* Fe₃Si(110)/ZrCoBi(110) stack: ML-r2SCAN+rVV10 (remark: this method failed a lab check) work of separation 3.32 J/m²
* NdScO₃(001)/polar orthorhombic ZrO₂(100) stack: ML-r2SCAN+rVV10 (remark: this method failed a lab check) work of separation 2.87 J/m²
* CaO(100)/Ni₃S₂(101̄1) stack: ML-r2SCAN+rVV10 (remark: this method failed a lab check) work of separation 0.85 J/m²
* rhombohedral BaTiO₃(112̄0)/Zn₂SnO₄(010) [spinel (110)] stack: ML-r2SCAN+rVV10 (remark: this method failed a lab check) work of separation 1.88 J/m²
* Pm-3m SrMg(110) on Pbam Bi2Al4O9(001): ML-r2SCAN+rVV10 (remark: this method failed a lab check) work of separation 2.81 J/m²
* MgAu(100)/hexagonal CdSe(0001)B stack, coincidence cell 3: ML-r2SCAN+rVV10 (remark: this method failed a lab check) work of separation 1.28 J/m²
* Fm-3m Fe3Si(110) on Fm-3m Al(111): ML-r2SCAN+rVV10 (remark: this method failed a lab check) work of separation 3.38 J/m²
* Au(111)/Cu₃Ge(001) stack: ML-r2SCAN+rVV10 (remark: this method failed a lab check) work of separation 2.28 J/m²
* C2/m SrBi2O4(100) on Fd-3m Ge(100): ML-r2SCAN+rVV10 (remark: this method failed a lab check) work of separation 0.56 J/m²
* Cr(110)/Be₂C(111) stack: ML-r2SCAN+rVV10 (remark: this method failed a lab check) work of separation 1.96 J/m²
* IrGe(001)/cubic CuI(110) stack: ML-r2SCAN+rVV10 (remark: this method failed a lab check) work of separation 0.84 J/m²
* CaSe(100)/cubic ZrO₂(111) stack: ML-r2SCAN+rVV10 (remark: this method failed a lab check) work of separation 0.59 J/m²
* P63/mmc Cd(0001) on F-43m AlP(110): ML-r2SCAN+rVV10 (remark: this method failed a lab check) work of separation 0.71 J/m²
* Ba₂ZrO₄(001)/Zn₃P₂(001) stack: ML-r2SCAN+rVV10 (remark: this method failed a lab check) work of separation 0.93 J/m²
* NbC(100)/Ag₃AsS₄(010) stack: ML-r2SCAN+rVV10 (remark: this method failed a lab check) work of separation 0.98 J/m²
* Th₂N₂Te(101)/In₄Se₃(010) stack: ML-r2SCAN+rVV10 (remark: this method failed a lab check) work of separation 0.65 J/m²